crystal & method & remark & VBO (film − the substrate) [eV] \\
\hline
Fm-3m K₂O(110)/Pmc2₁ AlGaN₂(010) [wurtzite (10-10)] heterostructure & ML-r2SCAN+rVV10 with HSE06 band edges & - & 0.0 \\
Pm-3m SrTiO3(100) on Pnnm FeAs2(001) & ML-r2SCAN+rVV10 with HSE06 band edges & - & -2.1 \\
I-42d CuGaTe₂(110)/Fd-3m Si(100) heterostructure, lattice match 3 & ML-r2SCAN+rVV10 with HSE06 band edges & - & 0.1 \\
I4₁/a HfGeO₄(112)/P-42₁m AgYTe₂(100) heterostructure, lattice match 2 & ML-r2SCAN+rVV10 with HSE06 band edges & - & -3.5 \\
P-3m1 Er₂O₂Se(0001)/F-43m SiC(111)A heterostructure, lattice match 3 & ML-r2SCAN+rVV10 with HSE06 band edges & 4f levels left out & -0.5 \\
Fm-3m Na2S(111) on Fm-3m HfO2(110), fit 2 & ML-r2SCAN+rVV10 with HSE06 band edges & - & 0.7 \\
Fd-3m Si(100) on R-3m RbTbS2(10-11) & ML-r2SCAN+rVV10 with HSE06 band edges & 4f levels left out & 1.9 \\
Pmc2₁ ScAlN₂(010) [wurtzite (10-10)]/C2/m MgV₂O₆(001) heterostructure & ML-r2SCAN+rVV10 with HSE06 band edges & - & 2.0 \\
Fm-3m LiI(110) on F-43m AlAs(110) & ML-r2SCAN+rVV10 with HSE06 band edges & - & -1.5 \\
R-3m CdCN₂(01-12)/C222₁ Y₃TaO₇(110) heterostructure & ML-r2SCAN+rVV10 with HSE06 band edges & - & 1.3 \\
Cmcm TlI(001)/Pnma SrHfO₃(101) heterostructure & ML-r2SCAN+rVV10 with HSE06 band edges & - & 1.8 \\
Pm-3m KTaO3(110) on P213 FeSi(110) & ML-r2SCAN+rVV10 with HSE06 band edges & - & -3.1 \\
Ia-3 Ho₂O₃(110)/Cc Cu₂SnS₃(010) heterostructure & ML-r2SCAN+rVV10 with HSE06 band edges & 4f levels left out & -2.6 \\
P4₂/nmc HfO₂(100)/Cmcm Ta₃N₅(110) heterostructure & ML-r2SCAN+rVV10 with HSE06 band edges & - & -2.0 \\
P-3m1 MgCl₂(0001)/P-43m Cu₃NbSe₄(100) heterostructure & ML-r2SCAN+rVV10 with HSE06 band edges & - & -4.2 \\
F-43m AlSb(110)/F-43m ZnSe(110) heterostructure & ML-r2SCAN+rVV10 with HSE06 band edges & - & 1.2 \\
Pm-3m ScF₃(110)/Ia-3 La₂O₃(110) heterostructure & ML-r2SCAN+rVV10 with HSE06 band edges & - & -3.4 \\
Cc BiScO₃(010)/R-3m Ba₃Nb₂O₈(01-12) heterostructure & ML-r2SCAN+rVV10 with HSE06 band edges & - & 0.7 \\
C222₁ BaNb₂O₆(021)/I-42d CuAlS₂(101) heterostructure & ML-r2SCAN+rVV10 with HSE06 band edges & - & -3.0 \\
P42/nmc ZrO2(101) on Pnma Sr2Ge(100) & ML-r2SCAN+rVV10 with HSE06 band edges & - & -4.8 \\
F-43m InP(110)/R-3m LiCoO₂(10-14) heterostructure, lattice match 2 & ML-r2SCAN+rVV10 with HSE06 band edges & - & 1.2 \\
C2/m Al₂O₃(100)/Fm-3m Mg₂Sn(110) heterostructure, lattice match 2 & ML-r2SCAN+rVV10 with HSE06 band edges & - & -4.7 \\
Fm-3m PbF₂(111)/R-3m RbLuSe₂(0001) heterostructure & ML-r2SCAN+rVV10 with HSE06 band edges & - & -4.7 \\
P6₃/mmc BN(0001)/Fdd2 PtF₄(100) heterostructure & ML-r2SCAN+rVV10 with HSE06 band edges & - & 1.7 \\